Estimates, from a fitted model

ML-estimated melting point [K]:
OBr: 270
La4GaBi3O12: 1616
Ag8HfSe6: 1207
Tb2GeO5: 2127
K3Sb2: 905
LaIn11: 680
PdSI4O18: 559
KP3: 770
BrF (bromine monofluoride): 250
CdCu2: 1045
cubic Si6Ge (Fm-3m): 1381
Li5Ca2Se2Cl5: 1153
YAl4Rh14: 1808
cubic V4Se3 (I-43d): 1781
In1.88Ga0.12O3: 2008
Al3Co2: 1568